## In0.25Ga0.75As0.875Sb0.125/InAs heterojunction (substrate: In0.25Al0.75As(001))
ML-HSE06 with spin–orbit coupling results
remark: this method failed a lab check
electron barrier from the first layer into the second: -0.3 eV